Values estimated by a neural network (not simulated directly):

compound  symmetry  theory  valence band DOS mass [mₑ]
KPN2  C2/c  ML-r²SCAN  3.63
Mn2SrBr6  C2/m  ML-r2SCAN+U+rVV10  4.5
GdKGe2O6  C2/c  ML-r²SCAN  6.0
Pb10H22MnBi4O16P4  P-1  ML-r2SCAN+U+rVV10  6.9
SnCu2Rb4Ge  Amm2  ML-r²SCAN  3.01
K8Pu4UP2O24  P2/m  ML-r²SCAN  6.2
Cs2MgSe2O6  R-3m  ML-r2SCAN+U  13.6
Ca2P2O7  C2/c  ML-r²SCAN  7.1
Ti2RuPdBi2  I-42d  ML-r²SCAN  2.35
WSc6I10  P-1  ML-r2SCAN+rVV10  3.70
C11H14O3V2  P21  ML-r2SCAN+rVV10  12.2
PbNaPO4  Pmc21  ML-r²SCAN  3.62
Tm4O4Se3  Amm2  ML-r²SCAN  1.69
GdCr3B4Se12  R32  ML-r2SCAN+U  1.48
WInS2NO  P21/c  ML-r2SCAN+rVV10  2.66
Bi10Nb8LiNaO36  I212121  ML-r²SCAN  4.0